Approximate values from a learned model for known or invented materials (not simulated directly).

ML-r2SCAN+U run on Ca2Co(BO3)2 (C2/m) finished: m_h = 8 m0